Estimates for ideal, clean interfaces

* HfSi$_2$(010)/PdGe(011) junction: ML-r2SCAN+rVV10 work per unit area to separate the interface into two free surfaces 2.79 J m⁻²
* Pm-3m SmRh(110) on P-3m1 SrZn2As2(10-11): ML-r2SCAN+rVV10 (remark: this method failed a lab check: work of separation) work per unit area to separate the interface into two free surfaces 1.47 J m⁻²
* P63/mmc Ru(0001) on I-42d CuGaTe2(110): ML-r2SCAN+rVV10 (remark: this method failed a lab check: work of separation) work per unit area to separate the interface into two free surfaces 2.2 J m⁻²
* Nb$_2$GaC(0001)/CoSi$_2$(111) junction: ML-r2SCAN+rVV10 work per unit area to separate the interface into two free surfaces 4.32 J m⁻²
* C2/m Hf2Te(001) on P-62m Pd2Ge(11-21): ML-r2SCAN+rVV10 work per unit area to separate the interface into two free surfaces 1.84 J m⁻²
* Hf$_3$Si$_2$(100)/Ba$_2$OTe(001) junction: ML-r2SCAN+rVV10 (remark: this method failed a lab check: work of separation) work per unit area to separate the interface into two free surfaces 1.24 J m⁻²
* VTc(100)/FeNi(001) junction: ML-r2SCAN+rVV10 work per unit area to separate the interface into two free surfaces 5.09 J m⁻²
* YPt$_3$(100)/cubic CsPbBr$_3$(100) junction: ML-r2SCAN+rVV10 (remark: this method failed a lab check: work of separation) work per unit area to separate the interface into two free surfaces 1.41 J m⁻²
* P41212 Ti5Si4(001) on P4/nmm BaHfN2(001): ML-r2SCAN+rVV10 (remark: this method failed a lab check: work of separation) work per unit area to separate the interface into two free surfaces 1.42 J m⁻²
* Pmmn Cu3Sn(001) on F-43m BeTe(100): ML-r2SCAN+rVV10 (remark: this method failed a lab check: work of separation) work per unit area to separate the interface into two free surfaces 0.93 J m⁻²
* MoO$_2$(100) with an Al$_3$Sc(111) overlayer: ML-r2SCAN+rVV10 (remark: this method has passed no lab check, and failed one on pairs that react) reversible work per unit area to separate the interface into two free surfaces 2.12 J m⁻²
* I4/mcm Ta2B(101) on Pm-3m CsPbF3(100): ML-r2SCAN+rVV10 (remark: this method failed a lab check: work of separation) work per unit area to separate the interface into two free surfaces 1.99 J m⁻²